Values estimated by a neural network (not calculations).

When PoP$_{2}$F$_{7}$ (No. 4) is calculated with ML-HSE06 hybrid DFT, the estimated band gap is 3.2 eV.

When In4Sn3O12 (P-1) is calculated with ML-HSE06 hybrid DFT, the estimated band gap is 2.7 eV.

When Li$_{10}$Ca$_{2}$SiAg$_{2}$GeRu$_{2}$ (No. 99) is calculated with ML-HSE06 hybrid DFT, the estimated band gap is 0.0 eV.

We ran ML-HSE06 hybrid DFT on BaYPdTe$_{3}$ (No. 63) and found that its estimated band gap is 0.0 eV.